These calculated values have been blurred a little, so none is exact

quartz (SiO2) (space group P3221), N(O)-B(Si) associate; approximate HSE06 hybrid DFT (remark: B_Si–N_O(+3) may not be converged; the host may rearrange around B_Si–N_O(+3)); binding energy of the complex (positive if bound) for B(Si)• + N(O)• + h⁺ → (B(Si)-N(O))••• 3.05 eV
GaSb (space group F-43m), Br(i) migration, zinc-blende, q=-1; approximate HSE06 hybrid DFT (remark: In r2SCAN, at the highest saddle, a mostly filled level lies 0.26 eV above the host's conduction edge, so with that method's gap the defect may not hold this charge there); migration energy (Em) for three-dimensional transport 1.3 eV